Estimated by a model fitted to DFT

Crystal & Space group & System & Functional & Remark & Result \\
\hline
cubic Y2O3 & Ia-3 & Se-vacancy pair (SeO–VY) & ML-predicted DFT-HSE06 & shallow levels aren't counted & (−3/−1) charge transition level above the VBM 3 eV \\
InP & - & Zn-F pair (Zn_{In}–F_{i}) & ML-estimated DFT-HSE06 & shallow levels aren't counted & (−2/0) charge transition level above the VBM 0.83 eV \\
β-Si3N4 & P63/m & Lu-O pair (LuSi–ON) & surrogate DFT-HSE06 & shallow levels aren't counted & (0/+1) charge transition level above the VBM 0.16 eV \\
cubic diamond (C) & - & Si-N pair (Si_{C}–N_{i}) & surrogate DFT-HSE06 & shallow levels aren't counted & (−1/0) charge transition level above the VBM 3.1 eV \\